Predictions of a model fitted to DFT for materials that may not exist (not simulated directly).

CsRbAgP (P21/m)
functional: ML-r2SCAN+rVV10
modulus of elasticity in shear: 9.5 GPa

KMn5Ge3 (I4/mmm)
functional: ML-r²SCAN
modulus of elasticity in shear: 27.8 GPa

Y3Pt4Ge6 (P21/m)
functional: ML-r²SCAN
modulus of elasticity in shear: 40.8 GPa

SnInSbTe (P3m1)
functional: ML-r²SCAN
modulus of elasticity in shear: 13.9 GPa

Sr3In27Ni2Sn4Rh8 (P21/m)
functional: ML-r²SCAN
modulus of elasticity in shear: 35.8 GPa

Nb5Ga3 (I4/mcm)
functional: ML-r²SCAN
modulus of elasticity in shear: 91 GPa

Pt8Cu2In (C2/m)
functional: ML-r²SCAN
modulus of elasticity in shear: 65 GPa

IrPd2Pt9 (P4/mmm)
functional: ML-r²SCAN
modulus of elasticity in shear: 69 GPa

ScRh4ZnIn2 (P4/mmm)
functional: ML-r²SCAN
modulus of elasticity in shear: 79 GPa

Mg6TeSeS4 (Ima2)
functional: ML-r²SCAN
modulus of elasticity in shear: 22.1 GPa

K2Cu2SnO4 (C2/c)
functional: ML-r²SCAN
modulus of elasticity in shear: 17.7 GPa

Mg3ZnSi6Hg2As12 (Pc)
functional: ML-r²SCAN
modulus of elasticity in shear: 35.9 GPa